Estimates from a network trained on simulations (not first-principles results)

an ML model of the study of adsorption in HSE06 (starting from r2SCAN's structures) predicts that a Mn3ScN4(211) slab (No. 221) has an adsorption energy of S by HSE06 of -1.0 eV.
ML-RPBE predicts that a KLi6TaO6(10-17) slab (No. 166) has an adsorption energy of H by RPBE of 0.8 eV.
an ML model of the study of adsorption in HSE06+D4 (starting from r2SCAN+rVV10's structures) predicts that a Th7Hf3O20(001) slab (No. 2) has an adsorption energy of CO by HSE06+D4 of -0.4 eV.
ML-RPBE predicts that a Ca3Fe2In3(100) slab (No. 12) has an adsorption energy of C by RPBE of 2.9 eV.